# Learned estimates of DFT results for materials that may not exist

amorphous Sn54Si46 oxynitride with 24% N | ML-r2SCAN with HSE06's shift (remark: a learned potential made the glass; this method failed a lab check) | predicted E$_{Tauc}$: 3.11 eV
Sr9TaNb2Se6S12 (P-1), (1-11) surface | ML-r2SCAN meta-GGA | surface formation energy: 0.41 J/m²
Cu$_{2}$Te$_{13}$Pt$_{9}$ (P2/m) | ML-r2SCAN meta-GGA | modulus of rigidity: 33.8 GPa
Y$_{2}$In/SiGe (110) interface | ML-r2SCAN meta-GGA | interfacial energy γ: -0.81 J/m²
Rh (Fm-3m), dilute Sb solute | ML-r2SCAN meta-GGA | enthalpy of dissolution of the solute from its elemental form: -0.50 eV
stack with a mixed oxide of lithium (50%) and lanthanum (50%) between amorphous SiO$_{2}$ and amorphous HfO$_{2}$ | ML-r2SCAN meta-GGA (remark: a learned potential made the glass; this method failed a lab check; the HfO2 is largely crystalline) | threshold voltage shift ΔV$_{th}$: -0.775 V
amorphous Ge56Ti36Fe8 oxide | ML-r2SCAN meta-GGA (remark: a learned potential made the glass) | ε(0): 10.6
Te$_{54}$As$_{30}$S$_{10}$Ag$_{6}$ glass | ML-r2SCAN+rVV10 (remark: a learned potential made the glass) | ρ: 5.45 g/cm³
InP/MgSe on GaAs0.625Sb0.375(001) | ML-HSE06+SOC (remark: this method failed a lab check) | electron barrier from InP into MgSe: 0.73 eV
interface between Ba$_{3}$Hf and a-HfO$_{2}$, with 7 O/nm² at the interface | ML-r2SCAN meta-GGA (remark: a learned potential made the glass) | work of separation W$_{sep}$ without relaxation: 2.88 J/m²
Sr$_{16}$InMn$_{15}$S$_{48}$ (P$\bar{1}$) | ML-r2SCAN+U | formation energy per atom: -1.39 eV atom⁻¹
CaNiCuSn2 (P4/nmm) | ML-r2SCAN meta-GGA | modulus of rigidity: 28.3 GPa
Fr$_{3}$PuF$_{7}$ (Cm) | ML-r2SCAN+U | effective hole mass: 37 mₑ
amorphous SiO2/HfO2 with an oxide layer of 50% Ac and 50% Nd | ML-r2SCAN meta-GGA (remark: a learned potential made the glass; this method failed a lab check; the HfO2 is largely crystalline) | threshold voltage shift ΔV$_{th}$: -0.600 V
Ti (0001)–BaWO$_{4}$ (001) interface | ML-r2SCAN+rVV10 with HSE06 band edges | electron injection barrier: 1.32 eV
Ba$_{2}$PBr (R$\bar{3}$m) | ML-r2SCAN meta-GGA | bulk modulus B$_{0}$: 28.4 GPa
Pb3Lu2S6 (C2/m), (010) surface | ML-r2SCAN+rVV10 | surface formation energy: 0.57 J/m²
monolayer Bi2Te3 on Ag(100) | ML-r2SCAN+rVV10 with HSE06 band edges (remark: this method failed a lab check) | electron injection barrier: -0.81 eV
Y dissolved in Co at 650 K | ML-r2SCAN meta-GGA | grain boundary segregation free energy: -1.51 eV
RbBaBi (P$\bar{6}$2m), Eu$_{Bi}$ center | ML-r2SCAN with HSE06 band edges (remark: further charges may be stable) | (0/−1) level relative to the valence band maximum: 0.69 eV
Ni$_{2}$Ga$_{3}$/4H-SiC (0001) interface | ML-r2SCAN meta-GGA | interfacial energy γ: 1.89 J/m²
amorphous Si50Ba36Al14 oxide | ML-r2SCAN+rVV10 (remark: a learned potential made the glass) | formation energy per atom: -3.19 eV atom⁻¹
Ca$_{6}$La$_{2}$Mg$_{3}$Zn$_{2}$ (P2/c) | ML-r2SCAN meta-GGA | formation energy per atom: -0.09 eV atom⁻¹
BaAl2Si3S10 (P4/mcc), (001) surface, from the bulk band edges | ML-r2SCAN meta-GGA | ionization energy: 5.24 eV